Machine-learning estimates, not calculations

We ran estimated r2SCAN+rVV10 on LaZn (110) (Pm-3m) covered by CoB (210) (Pnma) and found that its interface separation energy is 3.2 J/m2. We ran estimated r2SCAN+rVV10 on Nb4AlC3 (0001) (P6_3/mmc) covered by NbB (111) (Cmcm) and found that its interface separation energy is 5 J/m2. When TiAl(101) on PbF2(110) (fluorite structure) is calculated with estimated r2SCAN+rVV10 (remark: this method failed a lab check: a work of adhesion's change between two substrates), the work of interfacial separation per unit area is 1.3 J/m2. We ran estimated r2SCAN+rVV10 on P6/mmm LaCu2(0001) on I4/mcm CuAl2(101) and found that its interface separation energy is 2.9 J/m2. When RuSb2 (110) (Pnnm) covered by BeTe (110) (F-43m) is calculated with estimated r2SCAN+rVV10, the interface separation energy is 0.5 J/m2. When Fd-3m YRh2(100) on Fm-3m RbF(100) is calculated with estimated r2SCAN+rVV10 (remark: this method failed a lab check: work of separation), the interface separation energy is 0.8 J/m2. We ran estimated r2SCAN+rVV10 on Fm-3m Pd(111) on P63/mmc ZrNi3(0001) and found that its interface separation energy is 4.7 J/m2. When AlB2 (0001) (P6/mmm) covered by V6C5 (0001) (P3_112) is calculated with estimated r2SCAN+rVV10, the interface separation energy is 4.6 J/m2. We ran estimated r2SCAN+rVV10 on Bi2GeO5 (100) (Cmc2_1) covered by GaAs (110) (F-43m) and found that its interface separation energy is 1.1 J/m2. We ran estimated r2SCAN+rVV10 on InBi (001) (P4/nmm) covered by Ti5Si4 (001) (P4_12_12) and found that its interface separation energy is 1.9 J/m2. We ran estimated r2SCAN+rVV10 on SiC2N4 (100) (Pn-3m) covered by Ba2ZnN2 (001) (I4/mmm) and found that its interface separation energy is 1.2 J/m2. We ran estimated r2SCAN+rVV10 on KH (110) (Fm-3m) covered by Ir (110) (Fm-3m) (remark: this method failed a lab check: work of separation) and found that its interface separation energy is 2 J/m2. We ran estimated r2SCAN+rVV10 on BaMoO3 (100) (Pm-3m) covered by TiAl3 (112) (I4/mmm) and found that its interface separation energy is 2.2 J/m2. We ran estimated r2SCAN+rVV10 on MgS (100) (Fm-3m) covered by SrWO4 (001) (I4_1/a) and found that its interface separation energy is 1 J/m2. When Cu3TaS4 (100) (P-43m) covered by SrO (100) (Fm-3m) is calculated with estimated r2SCAN+rVV10, the interface separation energy is 1 J/m2. When LaZn (110) (Pm-3m) covered by ThIr5 (10-10) (P6/mmm) is calculated with estimated r2SCAN+rVV10, the interface separation energy is 4.1 J/m2.